Approximate values from a learned model for materials that may not exist (not first-principles results):

| compound | space group | method | logarithmic derivative of the magnetic moment with respect to volume |
|---|---|---|---|
| niobium vanadium antimonide Nb₃VSb₆ | P6₃22, no. 182 | ML-r2SCAN | 2.32 |
| Hf4Zn4Ni3PdPtRh3 | P-6m2 | ML-r2SCAN | 4.29 |
| Nb₂CuSe₂S₂ | Cmmm, no. 65 | ML-r2SCAN | 2.36 |
| gadolinium chromium nickel selenide GdCrNi₂Se₈ | P2/c, no. 13 | ML-r2SCAN+U | 0.28 |
| magnesium cobalt gold phosphide Mg₂Co₃AuP₄ | P4̄m2, no. 115 | ML-r2SCAN | 3.04 |
| FeCa₂V₃(PO₄)₆ | P1, no. 1 | ML-r2SCAN+U | 0.09 |
| Nb-W-Ir compound NbW₄Ir | F4̄3m, no. 216 | ML-r2SCAN | 5.91 |
| Tl₂MnPO₃Cl₄ | P2₁/c, no. 14 | ML-r2SCAN+U | 0.02 |
| strontium cobalt boride Sr₂Co₇B₃ | P6/mmm, no. 191 | ML-r2SCAN | 1.15 |
| Ce-Ru-Al compound CeRuAl₄ | Pmma, no. 51 | ML-r2SCAN | 1.35 |
| EuCS3 | Pnma | ML-r2SCAN | 0.02 |
| Ba4GaRuO8 | Cmmm | ML-r2SCAN | 0.15 |
| Ta₃VSn₂C₃S₆ | P3̄m1, no. 164 | ML-r2SCAN | 1.66 |
| ScCoCuPdC | P3m1, no. 156 | ML-r2SCAN | 2.07 |
| palladium vanadium rhodium arsenide Pd₂VRh₃As₄ | P4̄m2, no. 115 | ML-r2SCAN | 1.38 |
| Ca₃Sc₂Co₂RhO₁₀ | P31c, no. 159 | ML-r2SCAN+U | 0.17 |
| AgCuF5 | C2/m | ML-r2SCAN+U | -0.10 |
| potassium iron oxide K₁₃Fe₁₇O₃₂ | Ama2, no. 40 | ML-r2SCAN+U | 0.08 |
| iron yttrium telluride FeY₂Te₄ | C2/m, no. 12 | ML-r2SCAN | 0.17 |
| Y10Lu6ZrCu6Ru3 | R-3m | ML-r2SCAN | 3.05 |
| FeNi₂Sb₆Ir₆Rh₃ | R3m, no. 160 | ML-r2SCAN | 0.57 |
| tantalum vanadium ruthenium telluride Ta₂VRu₂Te₄ | R3m, no. 160 | ML-r2SCAN+rVV10 | 0.96 |
| Ba₃Sb₂MnO₉ | P3̄m1, no. 164 | ML-r2SCAN+U | 0.07 |
| lead osmium oxide PbOsO₃ | Pm3̄m, no. 221 | ML-r2SCAN | 1.85 |
| chromium rhodium antimonide Cr₅Rh₆Sb | Immm, no. 71 | ML-r2SCAN | 0.97 |
| ordered Ga₀.₅Al₀.₅Co | Pmma, no. 51 | ML-r2SCAN | 2.79 |
| Pt5Cu6Au | Cmmm | ML-r2SCAN | 3.43 |
| Mn-Pd-In compound MnPd₅In₂ | I4/mmm, no. 139 | ML-r2SCAN | 0.24 |
| YFe2GeSn | I4mm | ML-r2SCAN | 0.62 |
| molybdenum tin fluoride MoSn₂F₆ | P1̄, no. 2 | ML-r2SCAN+U+rVV10 | -0.01 |
| Rb2CoS2 | Ibam | ML-r2SCAN+rVV10 | 0.16 |
| silver cobalt molybdenum fluoride Ag₂CoMoF₈ | P6̄m2, no. 187 | ML-r2SCAN | 0.04 |